Estimates for ideal, clean interfaces

P63/mmc Ti2GaN(0001) on Pnma MoO3(100)
functional: ML-predicted r2SCAN+rVV10
remark: this method failed a lab check: work of separation
work of separation W$_{sep}$: 4.85 J/m^2

Sr (111) on top of quartz-type SiO$_2$ (0001)
functional: ML-predicted r2SCAN+rVV10
remark: this method failed a lab check: a work of adhesion's change between two substrates
work of separation W$_{sep}$: 0.35 J/m^2

TaN (10-10) [P-6m2] on NdGa$_2$ (10-11) [P6/mmm]
functional: ML-predicted r2SCAN+rVV10
work of separation W$_{sep}$: 1.88 J/m^2

TlInTe$_2$ (110) [I4/mcm] on LaSeF (10-12) [P6$_3$/mmc]
functional: ML-predicted r2SCAN+rVV10
work of separation W$_{sep}$: 0.81 J/m^2

P4/mbm Ta3B2(111) on P63/mmc VP(10-10)
functional: ML-predicted r2SCAN+rVV10
work of separation W$_{sep}$: 3.6 J/m^2

Nb$_3$S$_4$ (10-10) [P6$_3$/m] on Ir (110) [Fm-3m]
functional: ML-predicted r2SCAN+rVV10
work of separation W$_{sep}$: 2.98 J/m^2

ZnSnSb$_2$ (110) [I-42d] on ThNiSn (110) [F-43m]
functional: ML-predicted r2SCAN+rVV10
work of separation W$_{sep}$: 1.86 J/m^2

P63/mmc Ru(0001) on R-3m Th3N4(0001)
functional: ML-predicted r2SCAN+rVV10
remark: this method failed a lab check: work of separation
work of separation W$_{sep}$: 2.1 J/m^2

PrH$_2$ (110) [Fm-3m] on TiW (110) [Fd-3m] [bcc (110)]
functional: ML-predicted r2SCAN+rVV10
work of separation W$_{sep}$: 2.24 J/m^2

HfIr$_3$ (100) [Pm-3m] on CaI$_2$ (0001) [P-3m1]
functional: ML-predicted r2SCAN+rVV10
remark: this method failed a lab check: work of separation
work of separation W$_{sep}$: 0.53 J/m^2

I4/mcm Zr2Ni(101) on P6/mmm FeSn(20-21)
functional: ML-predicted r2SCAN+rVV10
work of separation W$_{sep}$: 3.28 J/m^2

Zn$_2$V$_2$O$_7$ (021) [C2/m] on InI (001) [Cmcm]
functional: ML-predicted r2SCAN+rVV10
work of separation W$_{sep}$: 0.44 J/m^2

K$_3$OI (100) [Pm-3m] on Y$_2$MoO$_6$ (010) [C2/c]
functional: ML-predicted r2SCAN+rVV10
work of separation W$_{sep}$: 1.55 J/m^2

TiSi$_2$ (010) [Cmcm] on ZnTe (110) [F-43m]
functional: ML-predicted r2SCAN+rVV10
remark: this method failed a lab check: work of separation
work of separation W$_{sep}$: 1.24 J/m^2

BaHCl (001) [P4/nmm] on CaSO$_4$ (010) [Cmcm]
functional: ML-predicted r2SCAN+rVV10
work of separation W$_{sep}$: 0.24 J/m^2

RhSi (110) [P2$_1$3] on TaP (103) [I4$_1$md]
functional: ML-predicted r2SCAN+rVV10
work of separation W$_{sep}$: 2.08 J/m^2